Estimated by a model fitted to DFT

When PtS (110) on SrSi6N8 (110) is calculated with estimated r2SCAN+rVV10, the work of separation is 2.3 J/m².

When FePt (101) on Al (111) is calculated with estimated r2SCAN+rVV10, the work of separation is 3.7 J/m².

When RbTmS2 (0001) on BeO (10-10) is calculated with estimated r2SCAN+rVV10, the work of separation is 0.2 J/m².

We ran estimated r2SCAN+rVV10 on Zr5Ge3 (10-10) on LiPd (10-10) and found that its work of separation is 3.5 J/m².

We ran estimated r2SCAN+rVV10 on CuAu(101) on W5Si3(101) (W5Si3 structure) (remark: this method has passed no lab check, and failed one on pairs that react) and found that its work of separation is 3.2 J/m².

When Cr2AlC (0001) on Sr (10-11) is calculated with estimated r2SCAN+rVV10, the work of separation is 2.1 J/m².

We ran estimated r2SCAN+rVV10 on Sr2TiO4 (001) on ZnGeAs2 (100) and found that its work of separation is 1.1 J/m².

We ran estimated r2SCAN+rVV10 on P6/mmm YCu5(0001) on Fm-3m Ni(100) and found that its work of separation is 4.2 J/m².

We ran estimated r2SCAN+rVV10 on Pnma Cr3C(001) on Fm-3m Pt(111) and found that its work of separation is 5.8 J/m².

We ran estimated r2SCAN+rVV10 on Ca(111) on LiNbO3(11−20) (lithium niobate structure) (remark: this method failed a lab check: a work of adhesion's change between two substrates) and found that its work of separation is 1.9 J/m².

When ZrGe2 (001) on GaP (110) is calculated with estimated r2SCAN+rVV10 (remark: this method failed a lab check: work of separation), the work of separation is 1.1 J/m².

When RbTbSe2 (11-20) on Sr2Nb2O7 (010) is calculated with estimated r2SCAN+rVV10, the work of separation is 0.7 J/m².

We ran estimated r2SCAN+rVV10 on Pm-3m YPd3(100) on Fddd Ag2SO4(001) (remark: this method failed a lab check: work of separation) and found that its work of separation is 2.2 J/m².

When Fm-3m Co2MnSi(110) on R-3 TiNb3O6(10-11) is calculated with estimated r2SCAN+rVV10 (remark: this method failed a lab check: work of separation), the work of separation is 1.4 J/m².

We ran estimated r2SCAN+rVV10 on BaNiF6 (11-20) on Bi2Se3 (0001) and found that its work of separation is 0.2 J/m².

When InP (111)A on ZnSe (111)A is calculated with estimated r2SCAN+rVV10, the work of separation is 0.8 J/m².